Approximate values from a learned model for real and hypothetical materials (not simulated directly):

With ML-r2SCAN with spin–orbit coupling, we obtain for TlLaSeS (P-1, #2) a spin-splitting coefficient αCB of 0.000 eV Å.
With ML-r2SCAN with spin–orbit coupling, we obtain for NH4SbO2 (P21/c) a spin-splitting coefficient αCB of 0.000 eV Å.